Approximate values from a learned model for known or invented materials:

I4/mcm SrS2(112) on I-4 ZnIn2Se4(100) was studied in ML-r²SCAN+rVV10 (remark: this method failed a lab check), where its W_sep equals 0.64 J/m2.
the trigonal SrMg2Sb2 (10-11)/hexagonal MoTe2 (0001) interface, lattice match 2 was studied in ML-r²SCAN+rVV10 (remark: this method failed a lab check), where its W_sep equals 0.35 J/m2.
P-31m Ta2N(0001) on P-4m2 Si3Ge(210) [diamond structure (310)] was studied in ML-r²SCAN+rVV10 (remark: this method failed a lab check), where its W_sep equals 4.00 J/m2.
Within ML-r²SCAN+rVV10, the tetragonal FePt (001)/rhombohedral Bi2Se3 (0001) interface (remark: this method failed a lab check) is found to have a W_sep of 1.92 J/m2.
Within ML-r²SCAN+rVV10, the monoclinic MoO2 (100)/hexagonal WC (10-11) interface (remark: this method failed a lab check) is found to have a W_sep of 3.12 J/m2.
the tetragonal PbClF (001)/tetragonal SrO2 (001) interface was studied in ML-r²SCAN+rVV10 (remark: this method failed a lab check), where its W_sep equals 0.31 J/m2.
P-3m1 SrZn2P2(10-11) on Fd-3m ZnGa2O4(100), fit 3 was studied in ML-r²SCAN+rVV10 (remark: this method failed a lab check), where its W_sep equals 1.33 J/m2.
Pnma Sb2S3(100) on Pa-3 RuTe2(110) was studied in ML-r²SCAN+rVV10 (remark: this method failed a lab check), where its W_sep equals 0.58 J/m2.
Within ML-r²SCAN+rVV10, the orthorhombic GeS (001)/cubic ScPdSb (100) interface, lattice match 3 (remark: this method failed a lab check) is found to have a W_sep of 0.90 J/m2.
Within ML-r²SCAN+rVV10, the tetragonal NbP (103)/hexagonal Si3N4 (0001) interface (remark: this method failed a lab check) is found to have a W_sep of 2.08 J/m2.
the cubic Li2S (111)/Ruddlesden-Popper Ba2ZrS4 (001) interface was studied in ML-r²SCAN+rVV10 (remark: this method failed a lab check), where its W_sep equals 0.52 J/m2.
P4/nmm SnO(001) on Pnma CuSbS2(001) was studied in ML-r²SCAN+rVV10 (remark: this method failed a lab check), where its W_sep equals 0.37 J/m2.
C2/m SrBi2O4(100) on Ima2 Ca2Ga2O5(010) was studied in ML-r²SCAN+rVV10 (remark: this method failed a lab check), where its W_sep equals 0.60 J/m2.
the cubic TaC (100)/brownmillerite Ba2In2O5 (100) interface was studied in ML-r²SCAN+rVV10 (remark: this method failed a lab check), where its W_sep equals 2.16 J/m2.
the cubic LaB6 (111)/hexagonal WSe2 (0001) interface was studied in ML-r²SCAN+rVV10 (remark: this method failed a lab check), where its W_sep equals 0.41 J/m2.
the hexagonal CrSb (0001)/cubic Ba2MgWO6 (100) interface was studied in ML-r²SCAN+rVV10 (remark: this method failed a lab check), where its W_sep equals 2.02 J/m2.